Machine-learning estimates.

Mo (111) contact to single-layer Bi₂Se₃ by ML-r²SCAN+rVV10 -> unrelaxed work of separation 4.45 J/m²
largely disordered BeIr/a-ZrO₂ gate stack, with 7 O/nm² at the interface by ML-r2SCAN (remark: a learned potential made the glass; this method failed a lab check) -> effective work function 4.58 eV
ZnAl₂Sc (Fm3̄m) by ML-r2SCAN -> shear modulus 61 GPa
Sn₁₃Sb₁₇Te₇₀ glass by ML-r²SCAN+rVV10 (remark: a learned potential made the glass) -> density 5.97 g/cm³
scandium(II) oxide (P4/mmm) by ML-r²SCAN+rVV10 -> bulk modulus 163 GPa
Li₄K₂SbAs (Pmm2) by ML-r2SCAN -> electronic permittivity by r2SCAN 5.62
NiAs (101̄0) (P6₃/mmc)/Sm₂O₂Se (011̄1) (P3̄m1) by ML-r²SCAN+rVV10 with HSE06 band edges (remark: this method failed a lab check; 4f levels left out) -> electron barrier 1.79 eV
KBi2Cl7 (Pna21) by ML-r²SCAN+rVV10 -> mean electron effective mass 1.58 m_e
W₁₅Ge₂₀As₃₈Sb₂₇ glass by ML-r²SCAN with HSE06's shift (remark: a learned potential made the glass; this method failed a lab check) -> predicted Tauc gap 0.84 eV
Ru4Al3Ge (P63/mmc) by ML-r2SCAN -> plasma frequency 5.53 eV
MgSiS₃ (C2/m) by ML-r²SCAN+rVV10 (remark: without LO-TO splitting) -> highest zone-center phonon frequency 595 cm-1
VMnMgO₄ (Imma) by ML-HSE06, on the structure from r²SCAN+U -> electronic permittivity 4.24
CsBi(TeO4)Cl2 (P212121) by ML-r2SCAN -> static dielectric constant 12.0
Zr₆₈Sb₃₂ glass by ML-r²SCAN+rVV10 (remark: a learned potential made the glass) -> density 6.71 g/cm³
a-Nd₀.₇Sn₀.₃O₁.₆₅ on a single-layer WS₂ substrate by ML-r²SCAN with hybrid band edges (remark: a learned potential made the glass; this method failed a lab check; 4f levels left out) -> electron barrier 2.02 eV
Rh₂ZnSiS₆ (P2₁) by ML-r²SCAN+rVV10 -> formation energy -0.72 eV/atom